# Approximate values from a learned model for known or invented materials (not first-principles results)

compound  space group  system  method  surface energy [J/m²]
tetragonal Co<sub>4</sub>Ge<sub>2</sub>Hf  No. 136  (100) face  ML-r2SCAN  2.0